# Approximate values from a learned model for materials that may not exist

N₄YZr₃ [C2/m, #12], (312̄) slab by ML-RPBE -> DFT (RPBE) adsorption energy for H* -0.2 eV
NiPt3Cu2 [P4/mmm], (001) surface by ML-r2SCAN meta-GGA -> E_ads(H) from r2SCAN -0.4 eV
La6CrO12 [R-3], (0001) surface by an ML model of the study of adsorption in HSE06+D4 (starting from r2SCAN's structures) -> hydrogen adsorption energy E_ads at the HSE06-D4 level -1.8 eV
Co₉PdSc₂ [R3̄m, #166], (0001) slab by ML-r2SCAN meta-GGA -> r2SCAN E_ad(H₂O) -0.8 eV